A fitted model's guesses for possibly hypothetical materials (not simulated directly).

- InLa<sub>3</sub>Te<sub>6</sub> (space group Pnnm, orthorhombic), (110) surface plane: ML-r2SCAN+rVV10 E<sub>vac</sub> − E<sub>VBM</sub> 4.82 eV
- V2IrRuPt6 (space group Pm), (101) surface: ML-DFT (r2SCAN) γ<sub>surf</sub> 2.29 J/m2
- Cu<sub>5</sub>Na<sub>2</sub>Ge<sub>4</sub>O<sub>14</sub> (space group P-1, triclinic): ML-r2SCAN+U electron effective mass m* 8.4 m0
- amorphous Sc71Si29 oxynitride with 28% N: an ML model of a learned potential mass density ρ<sub>m</sub> 3.58 g/cm3
- amorphous Al44Si40Ta16 oxynitride with 36% N: ML-DFT (r2SCAN) (remark: a learned potential made the glass) E<sub>form</sub> -2.25 eV atom⁻¹
- ZnNaAs (space group P4/nmm, tetragonal), (001) surface plane: ML-DFT (r2SCAN) E<sub>vac</sub> − E<sub>VBM</sub> 2.52 eV
- triclinic KBaCa2F10 (space group P1): ML-r2SCAN+U (remark: without LO-TO splitting) highest optical phonon frequency at Γ 494 cm⁻¹
- Ga<sub>2</sub>Mn<sub>6</sub>CN (space group Fm-3m, cubic): ML-DFT (r2SCAN) enthalpy of formation -0.27 eV atom⁻¹